ML-DD-RSH-CAM predicts that a Se-on-Na antisite defect (Se(Na)) in InNaP2Se6 (Fdd2) (remark: further charges may be stable) has a (+1/0) donor level above the valence band of 1.49 eV.